GdC₆(111) surface in #221 / an ML model of the study of adsorption in HSE06+D4 (starting from r2SCAN+rVV10's structures) / CO adsorption energy (HSE06+D4) -0.83 eV
ML WSe₂ covered by amorphous Zr₀.₉Ti₀.₁O₁.₂₂N₀.₅₂ / ML-r2SCAN with hybrid band edges (remark: a learned potential made the glass; this method failed a lab check) / ΔEc (Zr₀.₉Ti₀.₁O₁.₂₂N₀.₅₂ relative to WSe₂) 0.65 eV
La2PbSi2 in Cmmm / ML-PBEsol+SOC / electron-phonon resistivity at 300 K 42.8 μΩ-cm
Ag2SO3 in P21/c, Cl on O's site / ML-r2SCAN with HSE06 band edges (remark: further charges may be stable) / (+1/0) thermodynamic transition level above the valence band edge 1.62 eV
Be₂SrSi₂O₇ in #31, neutral Be vacancy (V_Be), beryllium chemical potential at its upper limit / ML-r2SCAN meta-GGA / formation energy 9.56 eV
Mn2Cu3GeO6 in P-4 / an ML model of an optimally tuned hybrid with spin-orbit coupling / predicted band gap Eg 2.18 eV
W₂BaCs₂O₈ in #15 / ML-r2SCAN+U / electron band mass 2.05 m₀
In₄HgP₄Se in #160, O incorporated on the P sublattice (O_P), at the allowed chemical potentials that minimize its formation energy / ML-r2SCAN+rVV10 with HSE06 band edges (remark: further charges may be stable) / ΔHf (EF = E_VBM + Eg/2) 1.74 eV
(P,Pr)Ox-inserted amorphous SiO₂/HfO₂ (inserted cations: 75% P, 25% Pr) / ML-r2SCAN meta-GGA (remark: a learned potential made the glass; this method failed a lab check; the HfO2 is largely crystalline) / Vth shift -0.513 V
Ta₄HgAg₃O₁₂ in #12, neutral O vacancy (V_O), oxygen chemical potential at its upper limit / ML-r2SCAN meta-GGA / formation energy 2.15 eV
Ni with Hg in solid solution (400 K) / ML-r2SCAN meta-GGA / grain boundary segregation free energy -0.83 eV
LaZn4 on c-BN(001) / ML-r2SCAN with HSE06 band edges (remark: this method failed a lab check) / Ec − EF at the interface 3.32 eV
Bi₄Te₃Se₃ in #8 / ML-r2SCAN+rVV10 / shear modulus 18.6 GPa
amorphous Sb15Se44S41 / ML-r2SCAN+rVV10 (remark: a learned potential made the glass) / Young's modulus E 13.5 GPa
ErGa₃ deposited on BeTe(001) / ML-r2SCAN with HSE06 band edges (remark: this method failed a lab check; 4f levels left out) / Ec − EF at the interface 1.46 eV
β-Al0.75In0.25GaO3/β-Al0.5In0.25Ga1.25O3 on β-AlIn0.25Ga0.75O3(010) / an ML model of a dielectric-dependent hybrid+SOC (remark: this method failed a lab check) / conduction band step from β-Al₀.₇₅In₀.₂₅GaO₃ to β-Al₀.₅In₀.₂₅Ga₁.₂₅O₃ -0.29 eV